Estimated by a model fitted to DFT

Within estimated r²SCAN+rVV10, Fm-3m Co(111) on F-43m AgI(110) (remark: this method failed a lab check: work of separation) is found to have a work of separation W_sep of 1.18 J/m2.

Within estimated r²SCAN+rVV10, a ScS(100)/HfMo2(100) stack is found to have a work of separation W_sep of 2.72 J/m2.

a Zr5Si3(0001)/Nd(0001) stack was studied in estimated r²SCAN+rVV10, where its work of separation W_sep equals 2.56 J/m2.

Within estimated r²SCAN+rVV10, Cmcm NiB(111) on Fm-3m Ag(110) is found to have a work of separation W_sep of 2.18 J/m2.

Pm-3m TiRu(110) on Fm-3m LaS(100) was studied in estimated r²SCAN+rVV10, where its work of separation W_sep equals 2.09 J/m2.

a XeF2(101)/HgI2(001) stack was studied in estimated r²SCAN+rVV10, where its work of separation W_sep equals 0.13 J/m2.

a LaZn(110)/Lu2WO6(101) stack was studied in estimated r²SCAN+rVV10 (remark: this method failed a lab check: work of separation), where its work of separation W_sep equals 1.7 J/m2.

a HfC(100)/SiC2N4(100) stack was studied in estimated r²SCAN+rVV10 (remark: this method failed a lab check: work of separation), where its work of separation W_sep equals 1.19 J/m2.